Estimates, from a fitted model

For each compound: ML-estimated highest optical phonon frequency [cm⁻¹]; ML-estimated enthalpy of formation ΔH_f [eV atom⁻¹]; ML-estimated thermal conductivity [W/(m K)]; ML-estimated modulus of elasticity [GPa]
RbAuGa2: 220, -0.29, 12, 42.3
Fd-3m OSn2Ti4: 490, -1.1, 2.4, 149
CaAlGeH: 1200, -0.50, 4.3, 82
RbNbOF4: 960, -3.2, 0.9, 38.8
VAg(AsSe3)2: 340, -0.30, 0.75, 34.2
V8N: 660, -0.32, 19, 181
Tb3TeP3O14: 1100, -3.0, 2.7, 129
PbSb1.9In0.1O4: 700, -1.4, 1.3, 44.4
Fe(ClO3)3: 1200, -0.30, 2.5, 33.5
AuBO: 1500, -1.1, 7.9, 81
Hf12Zr8N15: 550, -1.7, 21, 324
Sr3Ca2Ho4CuO12: 660, -3.3, 2.0, 164
BaTiNb2O8: 920, -3.1, 1.6, 156
K2P3 (Fmmm, #69): 520, -0.52, 2.0, 29.5
Li2Mo2CoO8 (P-1, #2): 920, -2.0, 2.1, 88
Ga2AgCO4: 1400, -1.5, 2.4, 95
HoAl4Ag6: 300, -0.23, 30, 113
K2ZnTa2O7: 850, -2.7, 1.7, 135
CSe2I: 1100, 0.36, 1.6, 16.2
Ba3Ca4Nd2O10: 550, -3.3, 1.7, 138
Na2ReCl6: 360, -1.4, 1.0, 20.4
Cs3FeO3: 610, -1.6, 0.9, 32.7
Mg1.9Bi0.1O: 490, -2.0, 12, 142